ML-r2SCAN meta-GGA gives MgCo2As2 (#139) a formation energy per atom of -0.22 eV per atom.

ML-r2SCAN meta-GGA predicts that amorphous Al0.6Sr0.21Ge0.19O0.792N0.465 (remark: a learned potential made the glass) has an E_form of -2.26 eV per atom.

ML-r2SCAN meta-GGA predicts that Cu5NiAs2P2 (#115) has a G-modulus of 27.7 GPa.

ML-r2SCAN meta-GGA predicts that YTiMnGe2 (#119) has a G-modulus of 61 GPa.

ML-r2SCAN meta-GGA predicts that magnesium selenite (MgSeO3) (#2) has a hole mass of 3.4 m0.

ML-r²SCAN+rVV10 gives amorphous B53Si42Ge5 oxide (remark: a learned potential made the glass) a Young's modulus of 36.8 GPa.

ML-r²SCAN with HSE06 band edges predicts that a Sb substitutional on Er (Sb_Er) in TbErAg2Se4 (#35) (Δμ at the growth limit of lowest defect ΔH_f) (remark: further charges may be stable) has a defect formation energy with E_F halfway between the VBM and CBM of 0.46 eV.

ML-r2SCAN meta-GGA predicts that Pd4AuAl (151) (#65) has a work function φ of 4.92 eV.

ML-r2SCAN meta-GGA gives amorphous Si0.41Sc0.31Ta0.18Y0.1O1.302N0.389 (remark: a learned potential made the glass) an E_form of -2.76 eV per atom.

ML-r²SCAN+rVV10 predicts that Fm-3m ThP(100) on top of F-43m CdSe(100) (remark: this method failed a lab check) has a work of interfacial separation of 1.11 J m⁻².

ML-r²SCAN+rVV10 predicts that P2_12_12 Pd7Se4(110) on top of Fm-3m La(100) (remark: this method failed a lab check) has a work of interfacial separation of 3.66 J m⁻².

ML-r2SCAN meta-GGA predicts that HfSi2O6 (#14) has a hole mass of 4.2 m0.